Estimates for ideal, clean interfaces

the tetragonal MoO<sub>2</sub>(101)/CaMg<sub>2</sub>Bi<sub>2</sub>(10-11) interface was studied in estimated r2SCAN+rVV10 (remark: this method failed a lab check: work of separation), where its work of separation equals 1.24 J/m².

Within estimated r2SCAN+rVV10, Pd(111) on TaN-ended Ta2N(−12−11) (ε-Fe2N structure) (remark: this method has passed no lab check, and failed one on pairs that react) is found to have a work of separation of 4.57 J/m².

Within estimated r2SCAN+rVV10, Li(110) deposited on WO<sub>2</sub>(100) (remark: this method has passed no lab check, and failed one on pairs that react) is found to have a work of separation of 1.88 J/m².

Within estimated r2SCAN+rVV10, the WSi<sub>2</sub>(101)/Pt(100) interface is found to have a work of separation of 4.85 J/m².

the LaGa<sub>2</sub>(0001)/SnTe(100) interface was studied in estimated r2SCAN+rVV10 (remark: this method failed a lab check: work of separation), where its work of separation equals 1.73 J/m².

the ZrSe<sub>3</sub>(001)/ZnGeP<sub>2</sub>(110) interface was studied in estimated r2SCAN+rVV10, where its work of separation equals 0.38 J/m².

Pm-3m FeNi3(111) on Im-3m Cr(100) was studied in estimated r2SCAN+rVV10, where its work of separation equals 4.07 J/m².

the Pt<sub>2</sub>Ge<sub>3</sub>(001)/α-W(110) interface was studied in estimated r2SCAN+rVV10, where its work of separation equals 3.71 J/m².

the K<sub>2</sub>O(111)/AlSb(111)B interface was studied in estimated r2SCAN+rVV10, where its work of separation equals 1.31 J/m².

P63/mmc Nb2GaC(0001) on P63/mmc MoTe2(0001) was studied in estimated r2SCAN+rVV10 (remark: this method failed a lab check: work of separation), where its work of separation equals 1.94 J/m².

Y(0001) deposited on corundum-structured Al<sub>2</sub>O<sub>3</sub>(11−20) was studied in estimated r2SCAN+rVV10 (remark: this method failed a lab check: a work of adhesion's change between two substrates), where its work of separation equals 2.18 J/m².

the Hf<sub>5</sub>Ge<sub>3</sub>(0001)/PtTe(0001) interface was studied in estimated r2SCAN+rVV10, where its work of separation equals 2.01 J/m².

Fm-3m ThSe(100) on Fm-3m YP(100) was studied in estimated r2SCAN+rVV10, where its work of separation equals 1.33 J/m².

Within estimated r2SCAN+rVV10, the YGe<sub>3</sub>(010)/TaNi<sub>2</sub>(110) interface is found to have a work of separation of 3.97 J/m².

the PtGe(011)/hexagonal Co(0001) interface was studied in estimated r2SCAN+rVV10, where its work of separation equals 2.7 J/m².

the Tm(10-10)/GdNbO<sub>4</sub>(110) interface was studied in estimated r2SCAN+rVV10 (remark: this method failed a lab check: work of separation), where its work of separation equals 2.07 J/m².

Within estimated r2SCAN+rVV10, P4/mmm CoPt(100) on Fd-3m LuRh2(110) is found to have a work of separation of 4.76 J/m².

Within estimated r2SCAN+rVV10, the TiSb<sub>2</sub>(110)/RhSi(100) interface is found to have a work of separation of 1.96 J/m².

Within estimated r2SCAN+rVV10, the GaAs(111)B/CaIn<sub>2</sub>P<sub>2</sub>(0001) interface is found to have a work of separation of 1.64 J/m².

the MgO(100)/CuPN<sub>2</sub>(101) interface was studied in estimated r2SCAN+rVV10, where its work of separation equals 1.09 J/m².

the Ni<sub>5</sub>Ge<sub>3</sub>(100)/Al<sub>4</sub>C<sub>3</sub>(0001) interface was studied in estimated r2SCAN+rVV10 (remark: this method failed a lab check: work of separation), where its work of separation equals 2.03 J/m².

P63/mmc Ru(0001) on Pm-3n V3Sn(100) was studied in estimated r2SCAN+rVV10, where its work of separation equals 4.63 J/m².

the ZrSi(111)/As(0001) interface was studied in estimated r2SCAN+rVV10, where its work of separation equals 1.04 J/m².

Within estimated r2SCAN+rVV10, the α-W(100)/CsN<sub>3</sub>(112) interface (remark: this method failed a lab check: work of separation) is found to have a work of separation of 1.42 J/m².